# Learned estimates of DFT results for materials that may not exist

According to ML-r²SCAN+rVV10, SrRuO3(010)/Cu(111) has a contact potential difference V_CPD of -0.21 eV. According to ML-r²SCAN+rVV10, monoclinic CH2IF (P21) has a v_t of 1.28 km/s.